crystal	symmetry	functional	bulk modulus B [GPa]
AuNi<sub>6</sub>	I4/mmm	ML-r2SCAN	198
C<sub>2</sub>W<sub>3</sub>	Pnma	ML-r2SCAN	329
Y2Ni3AgSi4	P-4m2	ML-r2SCAN	139
Rb<sub>2</sub>Te<sub>3</sub>	Cmc2<sub>1</sub>	ML-r²SCAN+rVV10	16
GaIn<sub>4</sub>Sn<sub>2</sub>Sr	Pmmm	ML-r2SCAN	41
Ag2SbO2(PO4)	C2/m	ML-r2SCAN	75
AcCrN<sub>4</sub>Zr<sub>2</sub>	Cmcm	ML-r2SCAN	182
MoNbS<sub>5</sub>Zr	P3	ML-r²SCAN+rVV10	50
Rb<sub>2</sub>S<sub>2</sub>SbSe<sub>2</sub>Y	R-3m	ML-r2SCAN	42
B<sub>2</sub>CaNRh<sub>2</sub>	Pm	ML-r2SCAN	192
Cu<sub>2</sub>Mo	Immm	ML-r2SCAN	208
Nb<sub>4</sub>Sn<sub>5</sub>V<sub>2</sub>	Ibam	ML-r2SCAN	123
As<sub>7</sub>Ba<sub>10</sub>Ca<sub>11</sub>P<sub>12</sub>Sb	Cmc2<sub>1</sub>	ML-r²SCAN+rVV10	44
O<sub>10</sub>SrY<sub>2</sub>Zn<sub>10</sub>	I4/mmm	ML-r2SCAN	121
As<sub>7</sub>La<sub>2</sub>P<sub>11</sub>Si<sub>7</sub>Zn<sub>10</sub>	Cc	ML-r2SCAN	79
LiO<sub>5</sub>PS	P-1	ML-r2SCAN	26
Al<sub>5</sub>Au<sub>3</sub>Ca<sub>2</sub>Fe<sub>2</sub>Sn<sub>3</sub>	Cmmm	ML-r2SCAN	80
NiRhZn<sub>4</sub>	C2/m	ML-r2SCAN	151
La7Mg3Sn3Pt2Rh	I-4m2	ML-r2SCAN	58
Sr2PdAl3	P63/mmc	ML-r2SCAN	57
ScFe2Rh3	P4/mmm	ML-r2SCAN	187
GaPt<sub>4</sub>Si<sub>5</sub>	P4/mmm	ML-r2SCAN	164
Au<sub>3</sub>Ba<sub>2</sub>Cu<sub>12</sub>La	F-43m	ML-r2SCAN	95
Zn2InGa	P21/m	ML-r2SCAN	60
NP<sub>6</sub>Sc<sub>12</sub>	R-3	ML-r²SCAN+rVV10	91
Ga<sub>4</sub>LiRhSc<sub>2</sub>	Amm2	ML-r2SCAN	96
Pu<sub>5</sub>SeSn<sub>3</sub>	P6<sub>3</sub>/mcm	ML-r2SCAN	57
HfSTe	P3m1	ML-r²SCAN+rVV10	25
BiGe<sub>2</sub>TeY<sub>4</sub>	P2/m	ML-r²SCAN+rVV10	66
MgRhWZn	F-43m	ML-r2SCAN	168
Ge<sub>2</sub>Pd<sub>9</sub>Zr	Cm	ML-r2SCAN	167
Y3Ga12Ni4Pd8	R3m	ML-r2SCAN	131